ML estimates for known or invented materials (not first-principles results)

Task: estimate the ML-r²SCAN result for Sr6AcGaB6O18 (#148).
Answer: electron Frohlich coupling 2.87

Task: estimate the ML-r²SCAN result for Au2BiSc4La4 (#146).
Answer: absorption of a small sphere in water (700 to 1350 nm) 4.90 μm²/μm³

Task: estimate the ML-r2SCAN shifted to the HSE06 gap result for CoFeCaLi4H12 (#2).
Answer: predicted onset above band gap 0.348 eV

Task: estimate the ML-r²SCAN result for Pd3Au2 (I4/mmm).
Answer: states at Fermi level 0.88 per eV per atom

Task: estimate the ML-r²SCAN result for CaTi3Fe2PRh4 (P2).
Answer: reflectance (550 nm) 51.8 %

Task: estimate the ML-r2SCAN+rVV10 with HSE06 band edges result for a hexagonal PbI2(0001) [4H polytype]/cubic PtP2(110) stack.
Answer: conduction offset (film less substrate) -0.73 eV

Task: estimate the ML-r²SCAN result for V2AcRb3O8 (#11).
Answer: distance to the next conduction band of its spin 0.01 eV

Q: What does ML-r²SCAN give for Tm3O4F (#15)?
A: The hole density of states mass is 5.5 m_e.